# Machine-learning estimates for real and hypothetical materials (not simulated directly)

hexagonal BaC6Cl (space group P-6m2) | ML-DFT (PBEsol) | electron-phonon resistivity at 300 K: 8.2 μΩ·cm
monoclinic MnHf7O16 (space group P2_1/m) | ML-DFT (r2SCAN) | predicted energy band gap: 1.90 eV
monoclinic Cu2CoO2(PO4) (space group C2/m) | ML-r2SCAN+U | predicted energy band gap: 1.28 eV
amorphous K46Si44Mg10 oxide | ML-r2SCAN+rVV10 (remark: a learned potential made the glass) | formation energy per atom: -2.73 eV per atom